ML-HSE06 gives CaGa2MoO6(010) surface (#14) (from the bulk band edges) a valence band maximum below the vacuum level of 5.83 eV.
ML-HSEsol gives O5Pb4Ra (#85) a static k value of 13.4.
ML-r2SCAN+rVV10 with HSE06 band edges gives the Cmc2_1 Ge2ON2 (110)/F-43m SiGe (110) interface, fit 2 a valence band step from the substrate to the film of -2.86 eV.
ML-r2SCAN+rVV10 predicts that LiBeGaCl4 (P21/m) has a hole effective mass mp* of 1.39 mₑ.
ML-r2SCAN+rVV10 with HSE06 band edges gives a ZrC (100) contact to single-layer WSi2N4 (remark: this method failed a lab check) an n-type barrier height of 0.73 eV.
ML-r2SCAN+rVV10 gives BeCu2GeTe4(100) surface (#82) an E_surf of 0.74 J/m^2.
ML-r²SCAN predicts that V(10-10) surface (#194) has a workfunction of 4.16 eV.
ML-r2SCAN+rVV10 with HSE06 band edges predicts that P-3m1 Sb2Te(0001) on Pnma La2TiO5(010) (remark: this method failed a lab check) has an n-type barrier height of 2.92 eV.
ML-HSE06 predicts that non-crystalline Si0.19Te0.75S0.06 (remark: a learned potential made the glass) has an estimated band gap (tail states excluded) of 1.53 eV.
ML-r2SCAN+rVV10 predicts that non-crystalline Ge0.19Si0.09Te0.72 (remark: a learned potential made the glass) has an E of 19.6 GPa.
ML-r2SCAN+rVV10 gives non-crystalline Ge0.46Si0.1Te0.35Se0.09 (remark: a learned potential made the glass) an E of 34.3 GPa.
ML-r²SCAN predicts that AgMgSnZr (#47) has an estimated bandgap energy of 0.00 eV.
ML-r2SCAN+rVV10 gives Immm Nb3B4(101) on R-3c RhF3(01-12) (remark: this method failed a lab check) a work of separation per unit area of 3.39 J/m^2.
ML-r²SCAN gives a-W0.93Al0.05Sr0.02 (remark: a learned potential made the glass) a per-atom formation energy of 0.44 eV/atom.
ML-r²SCAN gives HO6SbW (#163) (calculated at 300 K) a κL (isotopically pure) of 6.4 W/m-K.
ML-r²SCAN predicts that Ac4Bi6O27Y8 (#127) has a hole effective mass mp* of 1.72 mₑ.